Calculated results with some random noise added

When the Li(Mg)–V(Mg) center in MgO is calculated with approximate HSE06, the triple acceptor level (3−/2−) below E_c is 4.77 eV.
When O-vacancy-assisted migration of O-site N in tetragonal SnO (q = +1) is calculated with approximate HSE06, the energy barrier for migration within the (0 0 1) plane is 1.52 eV.
When O on Se's site next to interstitial H in 2H-WSe2 (P63/mmc) is calculated with approximate HSE06, the binding energy (positive = bound) for neutral defects is 0.45 eV.
We ran approximate r2SCAN on N migration by the interstitial mechanism in Ga2O3 (C2/m) (β-phase, charge +1, unpaired electrons: 2) (remark: If the spin changes on the way, to 0 unpaired electrons, the barrier in r2SCAN could be as low as 1.16 eV, or lower if opposite spins part; If the spin changes on the way, to 0 unpaired electrons, the barrier in HSE06 could be as low as 1.17 eV, or lower if opposite spins part; In r2SCAN, in the smaller cell, this record's own spin lies at only 1.11 eV at the highest saddle of the path with 0 unpaired electrons) and found that its migration barrier along [0 1 0] is 1.31 eV.
When diffusion of interstitial In in rhombohedral LiTaO3 (q = +3) is calculated with approximate r2SCAN, the energy barrier for migration within the (0 0 1) plane is 3.93 eV.
We ran approximate HSE06 on the Ca(Hf)–Y(Hf) center in monoclinic HfO2 (remark: the host may rearrange around Ca_Hf–Y_Hf(0); the host may rearrange around Ca_Hf(0)) and found that its binding energy (positive = bound) for (Ca(Hf)–Y(Hf))⁰ formed from Ca(Hf)⁰ + Y(Hf)⁰ is 0.6 eV.
When Ni migration by the interstitial mechanism in LaAlO3 (R-3c) (rhombohedral, charge +2) is calculated with approximate HSE06 (remark: At the highest saddle the closed shell isn't the lowest electronic state; If the spin changes on the way, to 2 unpaired electrons, the barrier in r2SCAN could be as low as 2.36 eV; If the spin changes on the way, to 2 unpaired electrons, the barrier in HSE06 could be as low as 2.08 eV), the migration barrier along [1 2 -1] is 2.72 eV.
We ran approximate HSE06 on the As(N)–V(N) center in GaN and found that its acceptor level (−/0) above E_v is 2.46 eV.